At the ML model of a learned potential level, a-SiO₂-Y₂O₃-TiO₂ (molar ratio 96.4:1.5:2) shows a specific mass of 2.2 g/cm³.
At the ML-r2SCAN+rVV10 with HSE06 band edges level, AlGaAs₂ (100) [zincblende (110)] on a Cu₂CdGeTe₄ (110) substrate shows a valence band offset of the film with respect to the substrate of -0.3 eV.
According to ML-r2SCAN+rVV10, a-Ta₂O₅-Al₂O₃-SiO₂ (molar ratio 92.2:3.9:3.9) (remark: a learned potential made the glass) has a gravimetric density of 7.2 g/cm³.
At the ML-r²SCAN level, rhombohedral InTi₃N₅ (R3m) (remark: without LO-TO splitting) shows a maximum zone-center phonon frequency (no LO-TO splitting) of 768 1/cm.
According to ML-DD-RSH-CAM, the Te vacancy (VTe) in monoclinic Ga₃AsTe₂Se (Cm) (remark: further charges may be stable) has a (+/0) CTL above the VBM of 0.4 eV.
According to ML-r2SCAN+rVV10, monoclinic Au₂RuSe₃ (C2/m) has a formation energy from the elements of -0.1 eV per atom.
According to ML-r2SCAN+rVV10 with HSE06 band edges, the PtSn (10-10)/ZnPtF₆ (01-12) interface (remark: this method failed a lab check) has a Schottky barrier height for electrons of 0.8 eV.
At the ML model of the study of a defect (r2SCAN, against HSE06's band edges, with one trapped carrier's self-interaction removed) level, Nd on Sc's site in Sc11Nb3O24 (P1) (remark: further charges may be stable) shows a defect formation energy E_f (EF at midgap, most favorable chemical potentials) of 0.9 eV.
According to ML-r²SCAN, crystalline Sc/Al₂O₃, with 2 O/nm² at the interface (remark: a learned potential made the glass) has an unrelaxed work of adhesion of 4.3 J m⁻².
According to ML-r2SCAN+rVV10, trigonal Pb₃(YF₄)F₅ (P3m1) (remark: without LO-TO splitting) has a maximum zone-center phonon frequency (no LO-TO splitting) of 455 1/cm.
At the ML-r2SCAN with HSE06 band edges level, a native Na interstitial (Naᵢ) in monoclinic sodium metaphosphate (P2₁/c) (at the chemical potential limit most favorable to the defect) (remark: further charges may be stable) shows a formation energy (EF = Eg/2) of 0.4 eV.
At the ML-r²SCAN level, a dilute Mg solute in Pd (Fm-3m) shows an E_sol relative to the pure solute element of -2.2 eV.
According to ML-r²SCAN, monoclinic Sc₄AsPS₂ (P2/m) has an incompressibility of 99 GPa.
At the ML-r²SCAN level, La in dilute solid solution in tetragonal scandium (I4/mmm) shows an E_sol relative to the pure solute element of 0.6 eV.
According to ML-r2SCAN+U+rVV10, cubic Cs₂CaMnCl₆ (Fm-3m) has a predicted band-gap energy of 4.9 eV.
At the ML-r2SCAN+rVV10 with HSE06 band edges level, BaF₂ (111) on an Ag₂ZnSnS₄ (001) substrate shows a valence band offset of the film with respect to the substrate of -4.1 eV.
At the ML-r2SCAN+rVV10 level, HfSe₃ (001) on top of Pb (100) (remark: this method failed a lab check) shows a work per unit area to separate the interface into two free surfaces of 0.6 J m⁻².
At the ML-r²SCAN level, a-SiO₂/a-HfO₂ (oxide layer: 50% Ba + 50% Ge) (remark: a learned potential made the glass; this method failed a lab check; the HfO2 is largely crystalline) shows a ΔVth of -0.80 V.
At the ML-r²SCAN level, the (0001) hexagonal Pr₂Y₃Pb₃ surface (P6₃/mmc) shows a work function φ of 2.7 eV.
At the ML-r²SCAN level, orthorhombic Nb₂RuIr₅ (Pbam) shows a predicted band-gap energy of 0.0 eV.
According to ML-r²SCAN, orthorhombic BaCaO₂ (Cmcm) has a static dielectric constant of 19.
According to ML-r²SCAN, monoclinic Bi₃VTe₆ (P2/m) has a modulus of rigidity of 12 GPa.
At the ML-HSE06 + SOC level, a GaAs/AlAsP (50% P) heterostructure, coherently strained to (001)-oriented InP (remark: this method failed a lab check) shows a conduction band offset of the second layer with respect to the first layer of 0.2 eV.
At the ML-r²SCAN level, the neutral O vacancy (VO) in monoclinic MgAlO(AsO₄) (P2₁/c) (O-rich) shows a defect formation enthalpy ΔHf of 2.8 eV.
According to ML-r²SCAN, orthorhombic ErGa (Cmcm) has a modulus of rigidity of 51 GPa.
According to an ML model of a dielectric-dependent hybrid + SOC, a KNbO₃/NaTa₀.₇₅Nb₀.₂₅O₃ heterostructure, coherently strained to (001)-oriented KNbO₃ (remark: this method failed a lab check) has a valence band offset of the first layer with respect to the second layer of 0.1 eV.
According to ML-r2SCAN+rVV10, 1L-GeSe on a PdBi₂ electrode has a rigid work of separation of 0.4 J m⁻².
According to ML-r²SCAN, the amorphous SiO₂/HfO₂ interface with 3.6×10¹⁴ cations per cm² (50% P, 50% La) added as an oxide layer (remark: a learned potential made the glass; this method failed a lab check; the HfO2 is largely crystalline) has a ΔVth of -0.49 V.
At the ML-HSE06 + SOC level, an In₀.₅₆₂₅Al₀.₁₂₅Ga₀.₃₁₂₅As/ZnSeTe (56.25% Te) heterostructure, coherently strained to (001)-oriented InP (remark: this method failed a lab check) shows a conduction band offset of the second layer with respect to the first layer of 0.9 eV.
At the ML-r2SCAN+U+rVV10 level, monoclinic FrCrBr₃ (C2/m) shows a mh* of 6 m0.
According to ML-r2SCAN+U, GeMn2O6 (Pnnm) has a predicted band-gap energy of 1.2 eV.
According to ML-HSE06 + SOC, a Hg₀.₀₆₂₅Cd₀.₉₃₇₅S₀.₃₁₂₅Se₀.₅Te₀.₁₈₇₅/InAsSb (6.25% Sb) heterostructure, coherently strained to (001)-oriented AlP₀.₃₇₅Sb₀.₆₂₅ (remark: this method failed a lab check) has a conduction band offset of the second layer with respect to the first layer of -0.2 eV.